Approximate values from a learned model for real and hypothetical materials (not simulated directly)

Rb2Al2Si3O10 (Fdd2), (010) surface
functional: ML-r2SCAN
surface energy: 1.15 J/m2

lanthanum iron iridium silicide LaFeIrSi₂ (I4̄m2, no. 119), (105) face
functional: ML-r2SCAN
surface energy: 1.53 J/m2